Estimated by a model fitted to DFT

When tetragonal TiGa3(112)/fcc cobalt(110) is calculated with estimated r2SCAN+rVV10, the interface separation energy is 4.1 J/m2.